Surrogate-model predictions (not first-principles results).

| crystal | space group | case | functional | result |
|---|---|---|---|---|
| tetragonal PtS (101) surface | P4₂/mmc | - | ML-r2SCAN | ionization energy 5.69 eV |
| orthorhombic Mg₈RhIn₂ | Immm | Rh vacancy hopping, path: the easiest | ML-r2SCAN on a learned potential's paths | migration energy 1.96 eV |